Machine-learning estimates, not calculations

Compound  Functional  Remark  Work of separation [J/m²]
Sn(100)/Si-terminated La2SiO5(010)  surrogate r2SCAN+rVV10  this method failed a lab check: a work of adhesion's change between two substrates  0.5
film of Cu3Au-type PaIr3(100) on cubic BaS(100)  surrogate r2SCAN+rVV10  this method failed a lab check: work of separation  1.4